According to ML-r2SCAN, a neutral O vacancy in Cs4BaSr3As4O12 (R3) (O-rich) has a defect formation energy of 3.79 eV.

According to ML-r2SCAN, Ta4Cr12Ga5Cu15 (P4mm) has a resistivity at 300 K of 51 μΩ cm.

According to ML-r2SCAN+rVV10, a copper (001) coating on calcite-type magnesium carbonate (101̄4) (remark: this method failed a lab check) has a work of separation of 0.53 J/m².

At the ML-r2SCAN level, a monoclinic Be₂Si₂As₃N(201̄) slab (C2) shows a surface energy of 1.12 J/m².